{"compound": "CaNiSbNF10", "space_group": "Pbcm", "system": "(100) surface", "method": "ML-r²SCAN", "estimated surface band gap [eV]": 2.80}
{"compound": "K2CuAs(0 0 1)", "space_group": "Cmcm, orthorhombic", "method": "ML-r²SCAN", "estimated surface band gap [eV]": 0.84}
{"compound": "Zn4MgS5(0 0 1)", "space_group": "I-4m2, tetragonal", "method": "ML-r²SCAN", "estimated surface band gap [eV]": 2.97}
{"compound": "Y2O3(01-11)", "space_group": "P-3m1, trigonal", "method": "ML-r²SCAN", "estimated surface band gap [eV]": 4.40}